Predictions of a model fitted to DFT for known or invented materials.

Within ML-DFT (r2SCAN), glassy (SiO2)0.726(Y2O3)0.204(Al2O3)0.07 (remark: a learned potential made the glass) is found to have a static relative permittivity ε_r of 8.4. glassy (HfO2)0.802(Sc2O3)0.12(La2O3)0.078 was studied in ML-DFT (r2SCAN) (remark: a learned potential made the glass), where its static relative permittivity ε_r equals 20.3. glassy (SiO2)0.802(B2O3)0.198 was studied in ML-DFT (r2SCAN) (remark: a learned potential made the glass), where its static relative permittivity ε_r equals 3.64. Within ML-DFT (r2SCAN), glassy In0.75B0.13Al0.12O0.73N0.51 (remark: a learned potential made the glass) is found to have a static relative permittivity ε_r of 17.4. Within ML-DFT (r2SCAN), amorphous Zn27Ga27In27Sn19 oxide (remark: a learned potential made the glass) is found to have a static relative permittivity ε_r of 14.2. glassy (WO3)0.703(MgO)0.216(In2O3)0.081 was studied in ML-DFT (r2SCAN) (remark: a learned potential made the glass), where its static relative permittivity ε_r equals 10.3. glassy In29Se36S35 (at.%) was studied in ML-DFT (r2SCAN) (remark: a learned potential made the glass), where its static relative permittivity ε_r equals 15.7. Within ML-DFT (r2SCAN), glassy Si0.48Al0.2Y0.17Ge0.15O1.37N0.3 (remark: a learned potential made the glass) is found to have a static relative permittivity ε_r of 8.5. amorphous In71Zn15Hf14 oxide was studied in ML-DFT (r2SCAN) (remark: a learned potential made the glass), where its static relative permittivity ε_r equals 16.7. Within ML-DFT (r2SCAN), glassy Nb60N22H18 (at.%, mass density 2.250 g cm⁻³) (remark: a learned potential made the glass) is found to have a static relative permittivity ε_r of 16.7. glassy (In2O3)0.204(MgO)0.395(Ga2O3)0.156(ZnO)0.245 was studied in ML-DFT (r2SCAN) (remark: a learned potential made the glass), where its static relative permittivity ε_r equals 12.8. glassy (SiO2)0.889(Ta2O5)0.111 was studied in ML-DFT (r2SCAN) (remark: a learned potential made the glass), where its static relative permittivity ε_r equals 5.39. Within ML-DFT (r2SCAN), glassy (In2O3)0.515(ZnO)0.394(ZrO2)0.091 (remark: a learned potential made the glass) is found to have a static relative permittivity ε_r of 16.2. Within ML-DFT (r2SCAN), amorphous Zn70Ga17La13 oxide (remark: a learned potential made the glass) is found to have a static relative permittivity ε_r of 14.5. glassy ZrO2–SiO2–HfO2 (44 mol% ZrO2, 32 mol% SiO2, 24 mol% HfO2) was studied in ML-DFT (r2SCAN) (remark: a learned potential made the glass), where its static relative permittivity ε_r equals 14.2. Within ML-DFT (r2SCAN), glassy (ZrO2)0.524(Ta2O5)0.22(TiO2)0.256 (remark: a learned potential made the glass) is found to have a static relative permittivity ε_r of 22.5. amorphous B48N28H24 at 2.405 g/cm³ was studied in ML-DFT (r2SCAN) (remark: a learned potential made the glass), where its static relative permittivity ε_r equals 8.1. Within ML-DFT (r2SCAN), glassy Si0.58Y0.35Al0.07O0.89N0.6 (remark: a learned potential made the glass) is found to have a static relative permittivity ε_r of 11.6. amorphous Nb43Fe43Zr14 oxide was studied in ML-DFT (r2SCAN) (remark: a learned potential made the glass), where its static relative permittivity ε_r equals 21.0. Within ML-DFT (r2SCAN), glassy (HfO2)0.51(La2O3)0.221(Ta2O5)0.121(SrO)0.148 (remark: a learned potential made the glass) is found to have a static relative permittivity ε_r of 20.1. glassy (TiO2)0.638(SnO2)0.298(Ga2O3)0.064 was studied in ML-DFT (r2SCAN) (remark: a learned potential made the glass), where its static relative permittivity ε_r equals 21.2. Within ML-DFT (r2SCAN), glassy (SnO2)0.875(Al2O3)0.042(SiO2)0.083 (remark: a learned potential made the glass) is found to have a static relative permittivity ε_r of 13.5. amorphous Hf34Se66 was studied in ML-DFT (r2SCAN) (remark: a learned potential made the glass), where its static relative permittivity ε_r equals 18.2. Within ML-DFT (r2SCAN), amorphous Si36As25Se39 (remark: a learned potential made the glass) is found to have a static relative permittivity ε_r of 8.5. Within ML-DFT (r2SCAN), glassy (SiO2)0.762(P2O5)0.105(ZnO)0.133 (remark: a learned potential made the glass) is found to have a static relative permittivity ε_r of 4.47. glassy Si77H14N5C4 (mass density 2.205 g cm⁻³) was studied in ML-DFT (r2SCAN) (remark: a learned potential made the glass), where its static relative permittivity ε_r equals 15.1. Within ML-DFT (r2SCAN), glassy (Al2O3)0.306(ZnO)0.403(MgO)0.208(Ga2O3)0.083 (remark: a learned potential made the glass) is found to have a static relative permittivity ε_r of 9.8. Within ML-DFT (r2SCAN), glassy Si0.7Al0.19La0.11O0.69N0.78 (remark: a learned potential made the glass) is found to have a static relative permittivity ε_r of 9.8. Within ML-DFT (r2SCAN), glassy Ge18As13Te5S64 (at.%) (remark: a learned potential made the glass) is found to have a static relative permittivity ε_r of 7.10. Within ML-DFT (r2SCAN), amorphous Te67Mg33 oxide (remark: a learned potential made the glass) is found to have a static relative permittivity ε_r of 15.8. Within ML-DFT (r2SCAN), glassy (Ga2O3)0.408(SnO2)0.479(SiO2)0.113 (remark: a learned potential made the glass) is found to have a static relative permittivity ε_r of 12.0. glassy Si0.92Al0.08O0.4N1.04 was studied in ML-DFT (r2SCAN) (remark: a learned potential made the glass), where its static relative permittivity ε_r equals 7.6.